Q: What does ML-r²SCAN give for BaNiCuY intermetallic [R3m, No. 160]?
A: The absorption of a small sphere in water (700 to 1350 nm) is 6.88 μm²/μm³.

Q: What does ML-r²SCAN give for Al3NiPt2Tl3 intermetallic [P-62m, No. 189]?
A: The absorption of a small sphere in water (700 to 1350 nm) is 3.67 μm²/μm³.

Q: What does ML-r²SCAN give for La8RuGe2 [C2/m]?
A: The absorption of a small sphere in water (700 to 1350 nm) is 4.65 μm²/μm³.

Task: estimate the ML-r2SCAN+rVV10 result for Y6AsP3Se2 [C2/m, No. 12].
Answer: absorption of a small sphere in water (700 to 1350 nm) 20.5 μm²/μm³

Q: What does ML-r²SCAN give for the barium iron silicide BaFeSi [P213, No. 198]?
A: The absorption of a small sphere in water (700 to 1350 nm) is 6.25 μm²/μm³.

Q: What does ML-r2SCAN+rVV10 give for the actinium zirconium selenide Ac5Zr4Se [C2/m, No. 12]?
A: The absorption of a small sphere in water (700 to 1350 nm) is 4.44 μm²/μm³.

Task: estimate the ML-r²SCAN result for Hf3GaSi4Ni2Ir6 [Immm, No. 71].
Answer: absorption of a small sphere in water (700 to 1350 nm) 4.51 μm²/μm³

Q: What does ML-r²SCAN give for DyGa12Cu3Ni9 intermetallic [P4/m, No. 83]?
A: The absorption of a small sphere in water (700 to 1350 nm) is 5.25 μm²/μm³.

Q: What does ML-r²SCAN give for the lanthanum palladium gallium germanide LaPdGa2Ge [Imm2, No. 44]?
A: The absorption of a small sphere in water (700 to 1350 nm) is 4.81 μm²/μm³.

Task: estimate the ML-r²SCAN result for Hf2Zr3GeTe3P3 [R32, No. 155].
Answer: absorption of a small sphere in water (700 to 1350 nm) 6.32 μm²/μm³

Q: What does ML-r²SCAN give for Mg6Ga2CN [Fm-3m, No. 225]?
A: The absorption of a small sphere in water (700 to 1350 nm) is 9.2 μm²/μm³.

Q: What does ML-r²SCAN give for Y2Sc2Si2C [I4/mmm, No. 139]?
A: The absorption of a small sphere in water (700 to 1350 nm) is 4.37 μm²/μm³.

Q: What does ML-r²SCAN give for the nickel rhodium silicide Ni2RhSi3 [P4/mmm, No. 123]?
A: The absorption of a small sphere in water (700 to 1350 nm) is 6.06 μm²/μm³.

Task: estimate the ML-r²SCAN result for AuSeSiSb3 [Cm, No. 8].
Answer: absorption of a small sphere in water (700 to 1350 nm) 3.75 μm²/μm³

Task: estimate the ML-r²SCAN result for the titanium silicide Ti2Si [I4/mcm, No. 140].
Answer: absorption of a small sphere in water (700 to 1350 nm) 4.78 μm²/μm³

Task: estimate the ML-r²SCAN result for Lu2Mg6Ag15Ge15 [C2/m].
Answer: absorption of a small sphere in water (700 to 1350 nm) 4.36 μm²/μm³

Task: estimate the ML-r²SCAN result for Al5In2Si2 [Cmce].
Answer: absorption of a small sphere in water (700 to 1350 nm) 1.72 μm²/μm³

Q: What does ML-r²SCAN give for V4CrCo3 intermetallic [Pmmm, No. 47]?
A: The absorption of a small sphere in water (700 to 1350 nm) is 3.75 μm²/μm³.

Task: estimate the ML-r²SCAN result for La2ScV5MoPd3 [P4/mmm, No. 123].
Answer: absorption of a small sphere in water (700 to 1350 nm) 3.93 μm²/μm³

Task: estimate the ML-r²SCAN result for AlCo8Sb16Rh7 [Amm2, No. 38].
Answer: absorption of a small sphere in water (700 to 1350 nm) 4.60 μm²/μm³

Q: What does ML-r²SCAN give for Mn4Rh3Ir intermetallic [I4/mmm, No. 139]?
A: The absorption of a small sphere in water (700 to 1350 nm) is 4.55 μm²/μm³.

Q: What does ML-r²SCAN give for Yb2Zr9Si5O9 [Cmcm]?
A: The absorption of a small sphere in water (700 to 1350 nm) is 6.97 μm²/μm³.

Q: What does ML-r²SCAN give for Np2MnFe2Pd6W [P4/mmm]?
A: The absorption of a small sphere in water (700 to 1350 nm) is 4.24 μm²/μm³.

Task: estimate the ML-r2SCAN+rVV10 result for Y4PdTeCa2 [P2/m, No. 10].
Answer: absorption of a small sphere in water (700 to 1350 nm) 8.14 μm²/μm³

Q: What does ML-r²SCAN give for CaCu2Au4 intermetallic [I4/mmm, No. 139]?
A: The absorption of a small sphere in water (700 to 1350 nm) is 4.11 μm²/μm³.

Q: What does ML-r²SCAN give for the cerium europium oxide Ce2EuO2 [Pmc21, No. 26]?
A: The absorption of a small sphere in water (700 to 1350 nm) is 7.92 μm²/μm³.

Q: What does ML-r²SCAN give for Ba2TaNbPd3 intermetallic [P63mc, No. 186]?
A: The absorption of a small sphere in water (700 to 1350 nm) is 5.94 μm²/μm³.

Task: estimate the ML-r²SCAN result for the yttrium gold indium germanide Y2Au4InGe3 [P-4m2, No. 115].
Answer: absorption of a small sphere in water (700 to 1350 nm) 5.69 μm²/μm³

Q: What does ML-r²SCAN give for the calcium zinc silicide Ca3Zn4Si2 [C2/m, No. 12]?
A: The absorption of a small sphere in water (700 to 1350 nm) is 5.08 μm²/μm³.

Task: estimate the ML-r²SCAN result for Ca2Ga7Al3 [P2/m].
Answer: absorption of a small sphere in water (700 to 1350 nm) 3.28 μm²/μm³

Task: estimate the ML-r²SCAN result for Al2MgMn2 [Immm].
Answer: absorption of a small sphere in water (700 to 1350 nm) 4.38 μm²/μm³

Task: estimate the ML-r²SCAN result for Fe2Rh3Sn [P63/mmc].
Answer: absorption of a small sphere in water (700 to 1350 nm) 3.88 μm²/μm³